Machine-learning estimates, not calculations

- beta-silicon nitride, defect pair of a lutetium substitutional on silicon and potassium at an interstitial site: estimated HSE06 (remark: shallow levels aren't counted) (+1/0) level relative to the valence band maximum 0.41 eV
- cubic scandia [Ia-3], defect pair of an aluminum substitutional on scandium and a boron substitutional on scandium: surrogate HSE06 (remark: shallow levels aren't counted) (0/-2) level relative to the valence band maximum 5.29 eV
- tetragonal STO [I4/mcm], defect pair of a germanium substitutional on strontium and a niobium substitutional on titanium: surrogate HSE06 (remark: shallow levels aren't counted) (+3/+1) level relative to the valence band maximum 2.28 eV
- θ-aluminum oxide, defect pair of a fluorine substitutional on oxygen and a zirconium substitutional on aluminum: ML-estimated HSE06 (remark: shallow levels aren't counted) (-1/-2) level relative to the valence band maximum 6.05 eV
- wurtzite gallium nitride [P63mc], defect pair of a lanthanum substitutional on gallium and a rhenium substitutional on gallium: ML-predicted HSE06 (remark: shallow levels aren't counted) (0/-1) level relative to the valence band maximum 3.03 eV
- diamond cubic silicon [Fd-3m], defect pair of an antimony substitutional and a zinc substitutional: ML-predicted HSE06 (remark: shallow levels aren't counted) (0/-1) level relative to the valence band maximum 0.29 eV
- cubic zinc telluride, defect pair of a fluorine substitutional on tellurium and hydrogen at an interstitial site: ML-HSE06 (remark: shallow levels aren't counted) (0/-2) level relative to the valence band maximum 2.03 eV
- CuAu-type In0.5Ga0.5As, defect pair of a manganese substitutional on indium and a sodium substitutional on gallium, alloy with ordered site occupancy: ML-HSE06 (remark: shallow levels aren't counted) (-1/-2) level relative to the valence band maximum 0.34 eV
- romarchite (tin monoxide), defect pair of an arsenic substitutional on tin and a manganese substitutional on tin: surrogate HSE06 (remark: shallow levels aren't counted) (+2/+1) level relative to the valence band maximum 0 eV
- ZB gallium arsenide, defect pair of a niobium substitutional on gallium and a selenium substitutional on arsenic: ML-predicted HSE06 (remark: shallow levels aren't counted) (+2/+1) level relative to the valence band maximum 0.16 eV
- monoclinic hafnia [P21/c], defect pair of a nitrogen substitutional on oxygen and nitrogen at an interstitial site: ML-estimated HSE06 (remark: shallow levels aren't counted) (+6/+4) level relative to the valence band maximum 0.53 eV
- monoclinic zirconium dioxide [P21/c], defect pair of an oxygen-on-zirconium antisite defect and hydrogen at an interstitial site: surrogate HSE06 (remark: shallow levels aren't counted) (+3/+2) level relative to the valence band maximum 0.92 eV